Output of a DFT surrogate for known or invented materials (not first-principles results):

When a neutral O vacancy in rhombohedral Ni₈Te₇GeO₂₄ in R3, rhombohedral (O-rich) is calculated with ML-r2SCAN, the formation energy is 3.0 eV.

We ran ML-HSE06 + SOC on the GaAsSb (62.5% Sb)/SiSn (3.125% Sn) interface, pseudomorphic on GaAs(110) (remark: this method failed a lab check) and found that its hole barrier from the first layer into the second is 0.8 eV.